Estimates for ideal, clean interfaces

compound, theory, remark, result
VH2(111)/PdCu3(110), surrogate r2SCAN+rVV10, -, ideal work of separation (W_sep) 2.57 J m⁻²
I41/amd WB(112) on P21/m MoTe2(001), surrogate r2SCAN+rVV10, -, ideal work of separation (W_sep) 1.02 J m⁻²
hexagonal NbN(10-11)/VB2(10-11), surrogate r2SCAN+rVV10, -, ideal work of separation (W_sep) 5.48 J m⁻²
CuSe2(001)/CrO2(110), surrogate r2SCAN+rVV10, -, ideal work of separation (W_sep) 1.13 J m⁻²
Ti2O(01-11)/Fe(100), surrogate r2SCAN+rVV10, -, ideal work of separation (W_sep) 4.28 J m⁻²
TaB(111)/TiRu(110), surrogate r2SCAN+rVV10, -, ideal work of separation (W_sep) 4.72 J m⁻²
Co(0001) on a Sr-terminated SrSnO3(010) (orthorhombic perovskite structure) substrate, surrogate r2SCAN+rVV10, this method failed a lab check: a work of adhesion's change between two substrates, separation work 1.1 J m⁻²
Pm-3m TiRu(110) on Fd-3m MgRh2O4(110), surrogate r2SCAN+rVV10, this method failed a lab check: work of separation, ideal work of separation (W_sep) 4.81 J m⁻²
Fm-3m HfN(100) on Cmcm CaSO4(010), surrogate r2SCAN+rVV10, this method failed a lab check: work of separation, ideal work of separation (W_sep) 1.21 J m⁻²
RbLuS2(10-14)/tetragonal PbTiO3(210), surrogate r2SCAN+rVV10, -, ideal work of separation (W_sep) 1.5 J m⁻²
NiAl(110) on a Sr-terminated SrZrO3(010) (orthorhombic perovskite structure) substrate, surrogate r2SCAN+rVV10, this method failed a lab check: a work of adhesion's change between two substrates, separation work 1.08 J m⁻²
Ti3B4(001)/SmRh(100), surrogate r2SCAN+rVV10, -, ideal work of separation (W_sep) 4.23 J m⁻²
CaSb2O6(10-11)/Ga2Te5(100), surrogate r2SCAN+rVV10, -, ideal work of separation (W_sep) 0.38 J m⁻²
R-3c Ti2O3(0001) on Fd-3m LaNi2(111), surrogate r2SCAN+rVV10, -, ideal work of separation (W_sep) 3.01 J m⁻²
Pm-3m CoAl(110) on Pm-3m LaCd(111), surrogate r2SCAN+rVV10, -, ideal work of separation (W_sep) 2.35 J m⁻²
hexagonal Co(0001)/cubic GeTe(100), surrogate r2SCAN+rVV10, this method failed a lab check: work of separation, ideal work of separation (W_sep) 2.19 J m⁻²
PtTe(0001)/BeS(111)A, surrogate r2SCAN+rVV10, this method failed a lab check: work of separation, ideal work of separation (W_sep) 0.39 J m⁻²
Ti2N(110)/PrPt2(110), surrogate r2SCAN+rVV10, -, ideal work of separation (W_sep) 3.97 J m⁻²
Ag3Sn(001)/CaHBr(001), surrogate r2SCAN+rVV10, this method failed a lab check: work of separation, ideal work of separation (W_sep) 0.27 J m⁻²
ThP(100)/Ge(100), surrogate r2SCAN+rVV10, this method failed a lab check: work of separation, ideal work of separation (W_sep) 1.72 J m⁻²
Ti(0001) on a Ni2B(101) (CuAl2 structure) substrate, surrogate r2SCAN+rVV10, "this method has passed no lab check, and failed one on pairs that react", separation work 5.33 J m⁻²
PdGe(011)/Ni2Si(100), surrogate r2SCAN+rVV10, -, ideal work of separation (W_sep) 2.78 J m⁻²
Ni3Sn4(001)/Na(111), surrogate r2SCAN+rVV10, -, ideal work of separation (W_sep) 1.06 J m⁻²
P6/mmm TaB2(0001) on R-3m KNdS2(0001), surrogate r2SCAN+rVV10, this method failed a lab check: work of separation, ideal work of separation (W_sep) 0.65 J m⁻²